Surrogate-model predictions

[surrogate r2SCAN+rVV10] film of bct In(110) on orthorhombic Ag2SeO4(011) (remark: this method failed a lab check: work of separation): interfacial work of separation = 1.1 J m-2
[surrogate r2SCAN+rVV10] film of α-Tl(0001) on rhombohedral MgAl2Se4(0001) (remark: this method failed a lab check: work of separation): interfacial work of separation = 0.34 J m-2
[surrogate r2SCAN+rVV10] Fm-3m ScSe(100) on Pm-3m ZrRu(111): interfacial work of separation = 2.76 J m-2
[surrogate r2SCAN+rVV10] Cmcm ZrSi(010) on P4/mmm TaRu(101): interfacial work of separation = 3.87 J m-2
[surrogate r2SCAN+rVV10] film of monoclinic ZnSiO3(100) on corundum-type Mg4Nb2O9(0001): interfacial work of separation = 2.27 J m-2
[surrogate r2SCAN+rVV10] film of B2 TmTl(111) on face-centered cubic Pb(111): interfacial work of separation = 1.56 J m-2
[surrogate r2SCAN+rVV10] Ca(111) on CoSi2(111) (fluorite structure) (remark: this method has passed no lab check, and failed one on pairs that react): interfacial work of separation = 2.88 J m-2
[surrogate r2SCAN+rVV10] film of orthorhombic LaScO3(100) on ReO3-type ScF3(110): interfacial work of separation = 2.14 J m-2
[surrogate r2SCAN+rVV10] P63/mmc MnAs(10-10) on Pm-3n W(100): interfacial work of separation = 3.15 J m-2
[surrogate r2SCAN+rVV10] film of rhombohedral La4Ti3O12(01-12) on orthorhombic BaCO3(100): interfacial work of separation = 1.05 J m-2
[surrogate r2SCAN+rVV10] film of trigonal SrSb2O6(10-12) on scheelite-type SrZnF4(001): interfacial work of separation = 1.22 J m-2
[surrogate r2SCAN+rVV10] film of orthorhombic Hf3AlN(001) on cubic Pd3Sn(110): interfacial work of separation = 4.12 J m-2